Properties predicted by machine learning for real and hypothetical materials:

ThTiGe₃ (space group P6₃/mmc)
functional: ML-r2SCAN meta-GGA
single-crystal elastic constant C33: 190 GPa

Ti3N2 (space group R-3m)
functional: ML-r2SCAN meta-GGA
single-crystal elastic constant C33: 439 GPa

Zr6Ga2FeCo5Tc2 (space group R3m)
functional: ML-r2SCAN meta-GGA
single-crystal elastic constant C33: 268 GPa

AgSrPS₄ (space group Pnma)
functional: ML-r2SCAN+rVV10
single-crystal elastic constant C33: 59 GPa